Output of a DFT surrogate for materials that may not exist (not calculations)

Crystal & Symmetry & Case & Theory & Remark & Result \\
\hline
Ga$_{3}$Zn$_{9}$W$_{2}$(10$\bar{1}$1) slab & P$\bar{3}$m1 & - & ML-DFT-r2SCAN & - & E$_{vac}$ − E$_{F}$ 4.29 eV \\
single-layer PdSe$_{2}$ contacted by CoSi$_{2}$(111) & - & - & ML-r²SCAN+rVV10 & - & ideal work of separation (unrelaxed) 2.07 J/m^2 \\
V$_{6}$TiLi$_{3}$Ge$_{2}$F$_{45}$ & R3c & - & ML-DFT-HSE06 & - & ε$_{inf}$ 2.21 \\
CsGdCdS3 & Cmcm & Sn on Gd's site & ML-DFT-HSE06 & further charges may be stable & acceptor ionization energy (0/1-) 1.92 eV \\
CrIn3Bi7O18 & P3 & Mg on In's site & ML-r²SCAN with HSE06 band edges & further charges may be stable & acceptor ionization energy (0/1-) 0.54 eV \\
CoSiTiRu$_{3}$ & P3m1 & - & ML-DFT-r2SCAN & - & compression modulus 258 GPa \\
LaPtInGa2 & P4/nmm & - & ML-DFT-r2SCAN & - & r2SCAN plasma frequency 4.68 eV \\
Hf$_{12}$O$_{23}$ & Cc & - & ML-DFT-r2SCAN & - & shear modulus of elasticity 90 GPa \\
single-layer BiOBr contacted by Ru(10$\bar{1}$0) & - & - & ML-r²SCAN+rVV10 & - & ideal work of separation (unrelaxed) 0.71 J/m^2 \\
Fm-3m NaCl(100) on I41/a CaZnF4(001) & - & - & ML-r²SCAN+rVV10 with HSE06 band edges & - & valence band offset (NaCl relative to CaZnF$_{4}$) 2.01 eV \\
perovskite NdLuO$_{3}$(001) slab & - & from the bulk band edges & ML-DFT-r2SCAN & 4f levels left out & ionisation energy 5.42 eV \\
La2W2O7(TeO3)2 & P-1 & at 300 K & ML-DFT-r2SCAN & - & κ$_{L}$ (isotopically pure) 1.77 W/m·K \\
ordered Cs$_{5}$VSe$_{4}$Br$_{0.5}$Cl$_{1.5}$ & Cm & - & ML-HSEsol & - & predicted E$_{g}$ 2.03 eV \\
KNb0.75Sb0.25O3/K0.5Na0.5Ta0.75Nb0.25O3 on SrTiO3(001) & - & - & an ML model of a dielectric-dependent hybrid with spin–orbit coupling & this method failed a lab check & valence band offset (KNb$_{0.75}$Sb$_{0.25}$O$_{3}$ relative to K$_{0.5}$Na$_{0.5}$Ta$_{0.75}$Nb$_{0.25}$O$_{3}$) -0.11 eV \\
amorphous HfO$_{2}$–ZrO$_{2}$–SiO$_{2}$–Y$_{2}$O$_{3}$ (61.1 mol% HfO$_{2}$, 21.1 mol% ZrO$_{2}$, 12.6 mol% SiO$_{2}$, 5.3 mol% Y$_{2}$O$_{3}$) & - & - & ML-r²SCAN with HSE06's shift & a learned potential made the glass; this method failed a lab check & predicted Tauc gap 5.43 eV \\
Ba3TaF11 & Cmc21 & at 300 K & ML-DFT-r2SCAN & - & κ$_{L}$ (isotopically pure) 0.72 W/m·K \\
VHo$_{4}$Si$_{2}$Se$_{4}$ & I4mm & - & ML-DFT-PBEsol & 4f levels left out & predicted E$_{g}$ 0.00 eV \\
Mo$_{3}$Te$_{2}$S$_{4}$ & P3m1 & - & ML-r²SCAN+rVV10, from the Fermi surface & - & average plasma frequency ω$_{p}$ 0.57 eV \\
C$_{7}$H$_{12}$O$_{2}$ & P2$_{1}$ & - & ML-r²SCAN+rVV10 & - & m$_{h}$* 10.1 m₀ \\
TlSbSe$_{2}$ & C2/c & - & ML-r²SCAN+rVV10 & - & formation energy per atom -0.38 eV atom⁻¹ \\
R-3m HgIn(01-12) on P63/mcm Zr5Al3C(0001), fit 3 & - & - & ML-r²SCAN+rVV10 & this method failed a lab check & work per unit area to separate the interface into two free surfaces 2.52 J/m^2 \\
In0.625Al0.25Ga0.125As/Zn0.9375Mg0.0625Se0.25Te0.75 on MgSe(110) & - & - & ML-HSE06 with spin–orbit coupling & this method failed a lab check & conduction band offset (Zn$_{0.9375}$Mg$_{0.0625}$Se$_{0.25}$Te$_{0.75}$ relative to In$_{0.625}$Al$_{0.25}$Ga$_{0.125}$As) 0.91 eV \\
Aurivillius-phase strontium bismuth niobate & Cmc2$_{1}$ & Li$_{Sr}$ center, at the defect's most favorable μ limit & ML-r²SCAN with HSE06 band edges & further charges may be stable & formation energy for E$_{F}$ in the middle of the band gap 0.84 eV \\
Ga$_{4}$MgCa$_{2}$Si$_{3}$ & P$\bar{4}$m2 & - & ML-DFT-r2SCAN & - & predicted E$_{g}$ 0.00 eV \\